Estimates, from a fitted model

# ML-estimated fundamental band gap [electron volts]; ML-estimated formation enthalpy per atom [eV/atom]; ML-estimated bulk modulus [gigapascals]; ML-estimated volume per atom [Å^3]; ML-estimated melting point [K]
Ag4Gd4Rb2S9 [C2/m, monoclinic], 2.22 -1.54 51 24 1408
AsIn2K3S11, 2.45 -0.72 19.7 26 811
BaSe4Y2 [Pnma, orthorhombic], 2.31 -2.25 55 29 1823
Br13K3STc3, 1.57 -1.02 13.2 31 656
Ba1.01Cu0.1Ag0.9Sb, 0.72 -0.80 43.3 31 1308
FeRbTe2, 0.58 -0.59 19.1 34 1035
KZn0.17W1.83O6, 3.33 -2.25 78 14.3 1253
Y0.1Sc1.9O3, 6.01 -3.95 185 12.0 2571
CeGeKS4 [P2_1, monoclinic], 2.56 -1.52 27.2 26 1341
Zr0.95Hf0.05O2, 5.29 -3.82 179 11.4 2731
CdGeSrTe4, 1.09 -0.72 26.7 33 1064
BaMgS4Ti, 2.20 -1.80 34.7 25 1417
Au2Dy4Se9, 1.01 -1.37 66 24 1446
BaCuFO, 3.11 -2.48 63 18.1 1387
As4Zn, 0.88 -0.13 54 22 899
Ag3As0.48Sb0.52S3, 1.90 -0.18 29.8 21 758
KCoH3Ti0.2C2.8O6 [P6322], 2.99 -1.21 28.8 12.7 719
Ca3La0.01Ga1.99N4, 2.91 -0.95 115 14.0 1732
Ba2Zn0.8Ni0.2O3, 3.00 -2.51 84 17.4 1718
NaInS0.6Se1.4, 2.60 -0.99 41.4 23 1109
RhFe(BiO3)2, 1.66 -1.30 113 13.0 1331
PbI0.8Br1.2, 3.03 -0.81 19.2 34 653
Eu6MgO13S, 2.96 -3.15 127 13.7 1852
GaAs0.42P0.58, 2.03 -0.47 81 21 1489